Estimated by a model fitted to DFT

## α-Al2O3 (space group R-3c), Fe on Al's site next to Si on Al's site
ML-HSE06 results
binding energy, neutral complex from neutral partners: 4.03 eV

## silicon, Li atom at an interstitial site beside Pd on the Si site
estimated HSE06 results
association energy for Pd_Si(-1) + Li_i(+1) → Pd_Si–Li_i(0): 0.68 eV

## alpha-GaN, Al_Ga-Se_N pair
ML-predicted HSE06 results
pair binding energy for a Fermi level at the conduction band's bottom: -0.09 eV

## CaF2 (space group Fm-3m), vanadium migration by the interstitial mechanism, fluorite-type, charge +5
ML-DFT-r2SCAN results
migration barrier: 2.42 eV

## hexagonal La2O3 (space group P-3m1), Co interstitial and the O monovacancy side by side
ML-estimated HSE06 results
binding energy (attraction positive) for v_O(+1) + Co_i(+1) → v_O–Co_i(+2): 0.28 eV

## anatase TiO2, N_O substitutional defect as a nearest neighbour of Ca occupying one Ti site
surrogate HSE06 results
remark: shallow levels aren't counted
+5/+3 charge-state transition energy above the VBM: 1.73 eV

## BN (space group F-43m), mobile interstitial Br with charge +1, zinc-blende
ML-r2SCAN results
migration barrier: 2.52 eV

## SiGe, ordered as zinc blende (the real alloy is random), nearest-neighbour pair of the Ge vacancy and substitutional Al on the Si site
estimated HSE06 results
binding energy (Fermi level at mid-gap): 0.78 eV

## ZrO2 (space group P21/c), vanadium migration by the interstitial mechanism, monoclinic, charge +2
estimated HSE06 results
migration barrier: 2.76 eV

## monoclinic HfO2, complex of substitutional F on the O sublattice and interstitial Cu
surrogate HSE06 results
energy lowering upon pairing, F_O(+1) + Cu_i(+1) → F_O–Cu_i(+2): -0.09 eV

## Ga2O3 (space group C2/m), vanadium migration by the interstitial mechanism, β-phase, charge +4
ML-r²SCAN results
migration barrier: 0.95 eV

## bulk 2H-MoS2, first-neighbour pair formed by an interstitial Ni atom and Cu substituting for Mo
ML-HSE06 results
remark: shallow levels aren't counted
-1/-2 level, VBM-referenced: 1.02 eV

## cubic yttrium oxide, La at the Y position paired with vanadium at an interstitial site
ML-estimated HSE06 results
E_b (La_{Y}× + vanadiumᵢ′ -> (La_{Y}–vanadiumᵢ)′, positive = bound): 0.3 eV

## bixbyite Sc2O3, 1NN complex of an interstitial O atom with the Zn_Sc substitutional defect
estimated HSE06 results
energy released by the reaction Zn_Sc(-1) + O_i(0) → Zn_Sc–O_i(-1): 0.34 eV

## 4H-SiC (space group P63mc), one O atom in place of a host C atom adjacent to the Ni_C substitutional defect
ML-HSE06 results
remark: shallow levels aren't counted
transition level for +3/+2 relative to the VBM: 0.19 eV

## germanium, nearest-neighbour configuration of an interstitial Fe atom and a single Ga atom replacing Ge
estimated HSE06 results
remark: shallow levels aren't counted
+1/0 level, VBM-referenced: 0.06 eV

## HfZrO4 (space group Pc), one Ga atom in place of a host Zr atom next to substitutional Te on the O site, an ordered alloy
estimated HSE06 results
complex binding energy for total charge +7: 2.91 eV

## zinc-blende GaSb, Sn atom at an interstitial site carrying total charge +2
surrogate HSE06 results
activation energy for migration: 1.19 eV

## ZnO (space group P63mc), Br hopping via vacancies, wurtzite, on O's site, paired with a vacancy of O, charge +3
ML-estimated HSE06 results
kinetic barrier to long-range diffusion: 1.67 eV

## α-quartz SiO2, N on O's site next to interstitial Cu
ML-HSE06 results
remark: shallow levels aren't counted
thermodynamic charge transition level (0/-2) from the valence band: 6.98 eV

## rutile GeO2, nearest-neighbour pair of Se occupying one O site and the Sb_Ge substitutional defect
ML-predicted HSE06 results
remark: shallow levels aren't counted
transition level above valence band (+3/+2): 0.4 eV

## InGaZnO4 (space group P2/m), 1NN complex of one Fe atom in an interstitial position with one K atom in an interstitial position, an ordered alloy
surrogate HSE06 results
stabilization energy of the pair in Fe_i(0) + K_i(+1) → Fe_i–K_i(+1): 0.14 eV

## β-Si3N4 (space group P63/m), O on N's site next to interstitial vanadium (V, which isn't a vacancy)
ML-HSE06 hybrid DFT results
binding energy (positive if they attract) (O_N(+1) + vanadium_i(+2) → O_N–vanadium_i(+3)): -1.59 eV

## rutile SnO2, complex of Ti substituting for Sn and an extra, interstitial Ni atom
ML-HSE06 results
remark: shallow levels aren't counted
transition level above valence band (+2/+1): 2 eV